Estimated by a model fitted to DFT

ML-estimated HSE06 predicts that the P-Fe pair (P_Ga–Fe_i) in hexagonal gallium nitride has a pairing energy (positive = bound) for (P_Ga–Fe_i) (q = +2) from P_Ga (q = +2) + Fe_i (q = 0) of 0.29 eV.

ML-estimated HSE06 predicts that a Re-vacancy complex (ReSi–VSi) in diamond cubic silicon (space group Fd-3m, cubic) has a pairing energy (positive = bound) for EF = Ev + Eg/2 of 2.67 eV.